Estimates, from a fitted model

# ML-estimated atomic volume [Å³ per atom]; ML-estimated melting point [K]; ML-estimated modulus of compression [GPa]; ML-estimated Debye temperature [kelvins]
Co2O9Y4, 13.22, 2100, 150, 450
AlOS5Sm3 [Pnma, No. 62], 20.4, 1700, 90, 310
Al4GeSe7, 25.1, 1300, 32, 250
O2SSb2, 18.80, 880, 28, 250
Sr3Ga2H12O12, 9.83, 920, 49, 400
GeH7F2I3N2, 16.74, 490, 12, 170
K5RhTa2, 43.0, 720, 12, 110
Ge3H6KO7P, 12.80, 700, 25, 310